Estimates for ideal, clean interfaces

{"formula": "P6_3/mcm Ti5Si3(0001) deposited on Im-3m K(111)", "xc": "ML-r2SCAN+rVV10", "work of separation [J/m^2]": 1.1}